Neural-network predictions for possibly hypothetical materials (not calculations)

Compound & Symmetry & Case & Theory & IP [eV] \\
\hline
BaTa₄Mo₃S₄O₁₂(011) surface & P2/c & from the bulk band edges & ML-hybrid DFT (HSE06) & 5.06 \\